Estimates, from a fitted model

Columns: ML-estimated thermal conductivity [W/(m K)]; ML-estimated energy of formation [eV per atom]; ML-estimated fusion temperature [kelvins]; ML-estimated mean atomic volume [Å³]
CoCuS2: 7.5 -0.46 1300 16.05
MoH2O4: 2.44 -1.5 580 11.37
CoCl: 3.85 -0.71 870 18.67
K4HgSb2: 1.04 -0.50 890 43.1
Cs3Fe2S4: 1.46 -1.1 1100 31.1
Cs2YLuF8: 1.60 -4.0 1300 18.51
Eu0.04Sr0.96In: 6.8 -0.48 1100 34.6
KAgTe: 1.03 -0.70 1100 30.5
Nd3H2Se2TaO4: 1.76 -2.5 1600 15.94
CrSnSe3: 1.64 -0.57 1100 23.3
Al1.6Ga0.4Ir2O7: 8.6 -1.9 1600 9.91
SrGa2SiSe6: 0.68 -1.1 1200 25.3
CaCeO3: 4.51 -3.6 2200 14.64
AlSiTe3: 1.24 -0.37 950 29.3
Nd2GeS4: 1.04 -1.8 1500 22.9
CsRb2BiCl6 (Fm-3m, #225): 0.390 -1.8 880 35.5